B–Si–K–O glass (27.7 at.% B, 8 at.% Si, 4.4 at.% K and 59.8 at.% O); ML-r²SCAN+rVV10 (remark: a learned potential made the glass); formation energy per atom: -2.63 eV atom⁻¹
Ta–Si–Sr–O glass (19.7 at.% Ta, 8.9 at.% Si, 2.2 at.% Sr and 69.2 at.% O); ML-r²SCAN+rVV10 (remark: a learned potential made the glass); formation energy per atom: -3.04 eV atom⁻¹
Hf–Al–O–N glass (36.5 at.% Hf, 2.3 at.% Al, 30.6 at.% O and 30.6 at.% N); ML-r²SCAN+rVV10 (remark: a learned potential made the glass); formation energy per atom: -2.67 eV atom⁻¹
LaTeS glass (atomic ratio La:Te:S = 13:26:61); ML-r²SCAN+rVV10 (remark: a learned potential made the glass); formation energy per atom: -0.37 eV atom⁻¹
amorphous Fe56W25B11Ta8; ML-r²SCAN (remark: a learned potential made the glass); formation energy per atom: 0.20 eV atom⁻¹
LaSnTeS glass (atomic ratio La:Sn:Te:S = 14:5:4:77); ML-r²SCAN+rVV10 (remark: a learned potential made the glass); formation energy per atom: -0.52 eV atom⁻¹
amorphous Si44Ca31Ni25 oxide; ML-r²SCAN+rVV10 (remark: a learned potential made the glass); formation energy per atom: -2.90 eV atom⁻¹
AsTeS glass (atomic ratio As:Te:S = 7:63:30); ML-r²SCAN+rVV10 (remark: a learned potential made the glass); formation energy per atom: 0.11 eV atom⁻¹
Al–In–Sn–Nb–O glass (12.8 at.% Al, 11 at.% In, 8.8 at.% Sn, 4 at.% Nb and 63.4 at.% O); ML-r²SCAN+rVV10 (remark: a learned potential made the glass); formation energy per atom: -2.38 eV atom⁻¹
amorphous Mo98Si2 oxide; ML-r²SCAN+rVV10 (remark: a learned potential made the glass); formation energy per atom: -2.24 eV atom⁻¹
amorphous Ge33Sn30In4Nb33; ML-r²SCAN+rVV10 (remark: a learned potential made the glass); formation energy per atom: 0.06 eV atom⁻¹
In–Sn–Zn–Ga–O glass (25.3 at.% In, 6.7 at.% Sn, 4.3 at.% Zn, 3.2 at.% Ga and 60.5 at.% O); ML-r²SCAN+rVV10 (remark: a learned potential made the glass); formation energy per atom: -1.77 eV atom⁻¹